Surrogate-model predictions

Pt(111) [Fm-3m] grown on LiC(101) [Immm] by ML-r²SCAN+rVV10 (remark: this method failed a lab check: work of separation) => work of separation (WoS) 1.85 J/m^2
Cu3Ge(001) [Pmmn] grown on GeAsSe(001) [Pnna] by ML-r²SCAN+rVV10 (remark: this method failed a lab check: work of separation) => work of separation (WoS) 0.63 J/m^2
R-3m PtCoO2(0001) on P-6m2 GaSe(0001) by ML-r²SCAN+rVV10 (remark: this method failed a lab check: work of separation) => work of separation (WoS) 2.08 J/m^2
Ag(100) [Fm-3m] grown on Y5Si3(0001) [P63/mcm] by ML-r²SCAN+rVV10 => work of separation (WoS) 1.99 J/m^2